{"formula": "amorphous As70La30 oxynitride with 34% N", "xc": "ML-HSE06 hybrid DFT", "remark": "a learned potential made the glass", "estimated energy gap including band tails [eV]": 3.55}
{"formula": "amorphous Si–Al–La–O–N (13.8 at.% Si, 13 at.% Al, 11.5 at.% La, 56.8 at.% O and 4.9 at.% N)", "xc": "ML-HSE06 hybrid DFT", "remark": "a learned potential made the glass", "estimated energy gap including band tails [eV]": 4.84}
{"formula": "amorphous Si–Al–Sc–O (17.2 at.% Si, 17.2 at.% Al, 2.2 at.% Sc and 63.4 at.% O)", "xc": "ML-HSE06 hybrid DFT", "remark": "a learned potential made the glass", "estimated energy gap including band tails [eV]": 5.65}
{"formula": "amorphous Si–Y–Ti–O (28.9 at.% Si, 4.1 at.% Y, 1 at.% Ti and 66 at.% O)", "xc": "ML-HSE06 hybrid DFT", "remark": "a learned potential made the glass", "estimated energy gap including band tails [eV]": 5.36}
{"formula": "amorphous GeSiSbS (atomic ratio Ge:Si:Sb:S = 10:16:25:49)", "xc": "ML-HSE06 hybrid DFT", "remark": "a learned potential made the glass", "estimated E_gap (excl. tail states) [eV]": 2.15}
{"formula": "amorphous SiTeSe (atomic ratio Si:Te:Se = 17:58:25)", "xc": "ML-HSE06 hybrid DFT", "remark": "a learned potential made the glass", "estimated E_gap (excl. tail states) [eV]": 1.62}
{"formula": "amorphous Si–Al–O–N (33.4 at.% Si, 3.7 at.% Al, 44 at.% O and 18.9 at.% N)", "xc": "ML-r2SCAN meta-GGA", "remark": "a learned potential made the glass", "estimated energy gap including band tails [eV]": 3.90}
{"formula": "amorphous Si–Y–O (25.2 at.% Si, 9.8 at.% Y and 65 at.% O)", "xc": "ML-HSE06 hybrid DFT", "remark": "a learned potential made the glass", "estimated energy gap including band tails [eV]": 5.86}